Formula  Theory  n-type barrier height [eV]
Cu₃Au (111) on top of BeO (10−10) (wurtzite type)  ML-r2SCAN+rVV10 with HSE06 band edges  5.5
Li (110) on top of Mg₂SiO₄ (100) (olivine type)  ML-r2SCAN+rVV10 with HSE06 band edges  1.6
Ni(111) on LiCl(110) (rock salt structure)  ML-r2SCAN+rVV10 with HSE06 band edges  3.7
Ir (111) on top of SnO2-ended BaSnO₃ (001) (cubic perovskite type)  ML-r2SCAN+rVV10 with HSE06 band edges  0.4
Pb (001) on top of ZnTiO₃ (0001) (ilmenite type)  ML-r2SCAN+rVV10 with HSE06 band edges  1.9
Rh (001) on top of MgF₂ (100) (rutile type)  ML-r2SCAN+rVV10 with HSE06 band edges  3.2
CuPd (110) on top of MgF₂ (110) (rutile type)  ML-r2SCAN+rVV10 with HSE06 band edges  3.2
Sb(0001) on Zr-ended SrZrO3(101) (orthorhombic perovskite structure)  ML-r2SCAN+rVV10 with HSE06 band edges  2.8
Mg(0001) on BP(110) (zinc blende structure)  ML-r2SCAN+rVV10 with HSE06 band edges  1.3
Ni (111) on top of Ga₂O₃ (0001) (corundum structure)  ML-r2SCAN+rVV10 with HSE06 band edges  1.9
CuZn (110) on top of SrO-ended SrTiO₃ (001) (cubic perovskite type)  ML-r2SCAN+rVV10 with HSE06 band edges  1.1
Cu3Au(111) on MgAl2O4(001) (spinel structure)  ML-r2SCAN+rVV10 with HSE06 band edges  3.5
CuZn (110) on top of LaScO₃ (010) (orthorhombic perovskite type)  ML-r2SCAN+rVV10 with HSE06 band edges  3.0
Pd(111) on AlN(11−20) (wurtzite structure)  ML-r2SCAN+rVV10 with HSE06 band edges  3.4
Rh(001) on ZrO2(110) (polar orthorhombic hafnia structure)  ML-r2SCAN+rVV10 with HSE06 band edges  2.6
Re(0001) on HfGeO4(001) (scheelite structure)  ML-r2SCAN+rVV10 with HSE06 band edges  2.1
Al (111) on top of CeO₂ (111) (fluorite type)  ML-r2SCAN+rVV10 with HSE06 band edges  0.7
Pd (111) on top of Al₂O₃ (01−12) (corundum structure)  ML-r2SCAN+rVV10 with HSE06 band edges  4.7
Bi(0001) on MgO(001) (rock salt structure)  ML-r2SCAN+rVV10 with HSE06 band edges  4.2
TiAl (101) on top of Si₃N₄ (0001) (α-silicon nitride structure)  ML-r2SCAN+rVV10 with HSE06 band edges  3.6
Ca (001) on top of Hf-ended SrHfO₃ (010) (orthorhombic perovskite type)  ML-r2SCAN+rVV10 with HSE06 band edges  0.7
Ce (111) on top of LiF (001) (rock salt type)  ML-r2SCAN+rVV10 with HSE06 band edges  4.4
Be (0001) on top of ZrO₂ (110) (polar orthorhombic hafnia structure)  ML-r2SCAN+rVV10 with HSE06 band edges  1.7
Tl (0001) on top of LaInO₃ (001) (orthorhombic perovskite type)  ML-r2SCAN+rVV10 with HSE06 band edges  1.5
Ir(001) on Si2N2O(110) (sinoite structure)  ML-r2SCAN+rVV10 with HSE06 band edges  4.4
Sr (111) on top of InTaO₄ (010) (wolframite type)  ML-r2SCAN+rVV10 with HSE06 band edges  1.2
Fe(110) on Sr-ended SrHfO3(010) (orthorhombic perovskite structure)  ML-r2SCAN+rVV10 with HSE06 band edges  1.9
Os (0001) on top of CaTiO₃ (100) (orthorhombic perovskite type)  ML-r2SCAN+rVV10 with HSE06 band edges  0.3
In (101) on top of LiAlO₂ (100) (γ-LiAlO2 type)  ML-r2SCAN+rVV10 with HSE06 band edges  2.1
TiAl (101) on top of CaWO₄ (001) (scheelite type)  ML-r2SCAN+rVV10 with HSE06 band edges  1.0
Sr (111) on top of BaWO₄ (101) (scheelite type)  ML-r2SCAN+rVV10 with HSE06 band edges  0.8
Nb (110) on top of CaSnO₃ (001) (orthorhombic perovskite type)  ML-r2SCAN+rVV10 with HSE06 band edges  0.1